According to ML-r2SCAN meta-GGA, Al$_{5}$Fe$_{2}$Cu$_{5}$Te$_{4}$N$_{8}$ (space group P2$_{1}$/m) has an elastic modulus c$_{66}$ of 51.5 GPa.

At the ML-HSE06 hybrid DFT level, BaSi$_{2}$O$_{2}$N$_{2}$ (space group R$\bar{3}$c) shows a Δn of 0.046.

At the ML-r2SCAN meta-GGA level, Ca$_{3}$Mg$_{8}$Zn$_{3}$ (space group Immm) shows an absorptive part ε$_{2}$ of the complex permittivity for 633 nm light of 10.8.

At the ML-HSE06 hybrid DFT level, KRhZnH$_{6}$ (space group P312) shows a sub-gap reflectivity R of 0.098.

According to ML-r2SCAN meta-GGA, Y2BiO2 (space group Cm) has a ħω_p (intraband, unscreened) of 4.28 eV.

At the ML-r2SCAN meta-GGA level, TeYCuSi$_{3}$ (space group Fmmm) shows a g(E$_{F}$) of 0.224 per eV per atom.

According to ML-r2SCAN meta-GGA, Y$_{2}$Pd$_{3}$CuGe$_{4}$ (space group P$\bar{4}$m2) has an elastic modulus c$_{11}$ of 161 GPa.

At the ML-r2SCAN meta-GGA level, Sr2HfIn3Nb4 (space group Pm) shows an elastic modulus c$_{66}$ of 33.0 GPa.